Approximate values: calculated results with some random noise added.

The approximate DFT-HSE06 functional places the trap level E$_t$ − E$_v$ (-/4-) for a Hf-site vacancy (VHf) in monoclinic hafnia (remark: the host may rearrange around v_Hf(-1); v_Hf(-4) may not be converged) at 1.55 eV.
For a system consisting of the S-C pair (SN–CB) in BN (boron nitride) (F-43m, No. 216) (remark: C_B–S_N can rearrange into a lower defect), the approximate DFT-HSE06 trap level E$_t$ − E$_v$ (2+/+) is 4.02 eV.
Approximate DFT-r2SCAN trap level E$_t$ − E$_v$ (2+/0) for Cd on In's site next to a vacancy of P in zinc-blende InP (F-43m): 0.58 eV.
The short answer is that the approximate DFT-HSE06 trap level E$_t$ − E$_v$ (2-/3-) for the vacancy-F pair (VO–FO) in alpha-aluminum oxide (R-3c, No. 167) (remark: F_O–v_O(-2) has rearranged away from the named sites; at or just beyond a band edge in HSE06) is about 8.01 eV.
The approximate DFT-HSE06 functional places the trap level E$_t$ − E$_v$ (-/2-) for the vacancy-O pair (VCa–OF) in cubic calcium fluoride (remark: the host may rearrange around O_F–v_Ca(-1); O_F–v_Ca can rearrange into a lower defect) at about 3.6 eV.
For reference, the approximate PBE0 trap level E$_t$ − E$_v$ (2+/0) for the H-Sc pair ($\mathrm{H_{i}}$–$\mathrm{Sc_{Mg}}$) in rock-salt magnesium oxide is 4.0 eV.
Entry for the Al-Al pair (AlLa–AlLa) in A-lanthana: approximate DFT-HSE06 trap level E$_t$ − E$_v$ (+/0) = 0.44 eV.
Our approximate DFT-r2SCAN estimate of the trap level E$_t$ − E$_v$ (+/0) for the Ti-Al pair (TiHf–AlZr) in ordered Hf$_{0.5}$Zr$_{0.5}$O$_2$ (Pc, No. 7, ordered alloy structure) (remark: the host may rearrange around Al_Zr–Ti_Hf(+1)) is -0.13 eV.
The approximate DFT-HSE06 functional places the trap level E$_t$ − E$_v$ (+/0) for Al on Hf's site next to Si on Hf's site in HfZrO4 (Pc, an ordered alloy) (remark: the host may rearrange around Al_Hf–Si_Hf(+1)) at about 0.5 eV.
Density functional theory with approximate DFT-HSE06 puts the trap level E$_t$ − E$_v$ (0/-) for the Sc-Be pair (ScGa–BeGa) in wurtzite gallium nitride at 0.39 eV.
We consider the H-Ti pair ($\mathrm{H_{i}}$–$\mathrm{Ti_{Al}}$) in wurtzite aluminum nitride (P6$_3$mc, No. 186), for which the approximate PBE0 trap level E$_t$ − E$_v$ (2+/0) is 2.61 eV.
Within the approximate DFT-r2SCAN approximation, the trap level E$_t$ − E$_v$ (2+/-) for N on O's site in monoclinic HfO2 (P21/c) takes the value 0.87 eV.
